Values estimated by a neural network for known or invented materials (not calculations)

orthorhombic Cu2CdSiS4 [Pmn2_1], (010) slab, from the bulk band edges; ML-DFT-HSE06; VBM depth below vacuum 5.82 eV
tetragonal ZnF2 [P4_2/mnm], (110) slab, from the bulk band edges; ML-DFT-HSE06; VBM depth below vacuum 10.36 eV
triclinic La2Y2Se2N2O [P-1], (20-3) slab, from the bulk band edges; ML-DFT-HSE06; VBM depth below vacuum 4.82 eV
triclinic CuAsS3F [P-1], (100) slab, from the bulk band edges; ML-DFT-r2SCAN; VBM depth below vacuum 6.25 eV
triclinic C26H20N6 [P-1], (001) slab, from the bulk band edges; ML-r2SCAN+rVV10; VBM depth below vacuum 5.16 eV
monoclinic Ba2Ca2P3 [C2/m], (010) slab, from the bulk band edges; ML-DFT-HSE06; VBM depth below vacuum 3.40 eV
NaMg2InS4 [I-42m], (101) surface, from the bulk band edges; ML-DFT-r2SCAN; VBM depth below vacuum 5.97 eV
hexagonal BaAgAs [P6_3/mmc], (10-11) slab, from the bulk band edges; ML-DFT-HSE06; VBM depth below vacuum 2.34 eV